Estimates for ideal, clean interfaces

Pd(100)/RuB₂(110) junction
functional: ML-predicted r2SCAN+rVV10
separation work: 4.42 J/m^2

BaO(100)/CsPbF₃(100) junction
functional: ML-predicted r2SCAN+rVV10
separation work: 0.41 J/m^2

I4/mmm SrGa4(103) on P4/nmm SrHBr(001)
functional: ML-predicted r2SCAN+rVV10
remark: this method failed a lab check: work of separation
separation work: 0.3 J/m^2

P-6m2 MoP(10-10) on P42/mnm TiO2(100)
functional: ML-predicted r2SCAN+rVV10
remark: this method failed a lab check: work of separation
separation work: 0.69 J/m^2

TiAlN₂(001) [rock salt (100)]/AgInO₂(011̄2) junction
functional: ML-predicted r2SCAN+rVV10
remark: this method failed a lab check: work of separation
separation work: 1.94 J/m^2

Ni₂In₃(101̄0)/Ni₃Se₂(101̄1) junction
functional: ML-predicted r2SCAN+rVV10
separation work: 1.44 J/m^2

P-6m2 ZrTe(10-10) on Pm-3m KZnF3(110)
functional: ML-predicted r2SCAN+rVV10
remark: this method failed a lab check: work of separation
separation work: 0.55 J/m^2

monoclinic MoO₂(010)/La₄Ti₃O₁₂(0001) junction
functional: ML-predicted r2SCAN+rVV10
remark: this method failed a lab check: work of separation
separation work: 1.11 J/m^2

Pt(111)/ilmenite-structured ZnTiO₃(101̄4)
functional: ML-predicted r2SCAN+rVV10
remark: this method failed a lab check: a work of adhesion's change between two substrates
ideal work of separation (W_sep): 1.19 J/m^2

Ag(110)/MnTe(0001) junction
functional: ML-predicted r2SCAN+rVV10
remark: this method failed a lab check: work of separation
separation work: 0.93 J/m^2

Nb₃Sn(110)/Na₂Te(110) junction
functional: ML-predicted r2SCAN+rVV10
remark: this method failed a lab check: work of separation
separation work: 1.27 J/m^2

P-3m1 Ta2C(10-10) on C2/c SrGa4O7(110)
functional: ML-predicted r2SCAN+rVV10
remark: this method failed a lab check: work of separation
separation work: 2.55 J/m^2

PrHg(111)/BaNiO₃(101̄0) junction
functional: ML-predicted r2SCAN+rVV10
remark: this method failed a lab check: work of separation
separation work: 3.46 J/m^2

Mo(100)/Sr₂SnS₄(100) junction
functional: ML-predicted r2SCAN+rVV10
remark: this method failed a lab check: work of separation
separation work: 2.17 J/m^2

ZrGe(010)/BaO(100) junction
functional: ML-predicted r2SCAN+rVV10
remark: this method failed a lab check: work of separation
separation work: 0.99 J/m^2

Tc(101̄0)/RbHoSe₂(101̄4) junction
functional: ML-predicted r2SCAN+rVV10
remark: this method failed a lab check: work of separation
separation work: 1.48 J/m^2

In(101)/ScPd₃(100) junction
functional: ML-predicted r2SCAN+rVV10
separation work: 2.97 J/m^2

Ti(0001)/ZnWO₄(010) junction
functional: ML-predicted r2SCAN+rVV10
remark: this method failed a lab check: work of separation
separation work: 3.29 J/m^2

Fe(111)/Mg(0001) junction
functional: ML-predicted r2SCAN+rVV10
separation work: 2.5 J/m^2

Cu(001) on GeO2(110) (rutile structure)
functional: ML-predicted r2SCAN+rVV10
remark: this method failed a lab check: a work of adhesion's change between two substrates
ideal work of separation (W_sep): 1.48 J/m^2

PtIn₂(111)/hexagonal BN(0001) junction
functional: ML-predicted r2SCAN+rVV10
remark: this method failed a lab check: work of separation
separation work: 0.35 J/m^2

Fe₃C(110)/Li(110) junction
functional: ML-predicted r2SCAN+rVV10
separation work: 1.94 J/m^2

Pm-3m BaMoO3(100) on Cmce Ga(111)
functional: ML-predicted r2SCAN+rVV10
separation work: 1.45 J/m^2

NaF(100)/SrTe(100) junction
functional: ML-predicted r2SCAN+rVV10
separation work: 0.42 J/m^2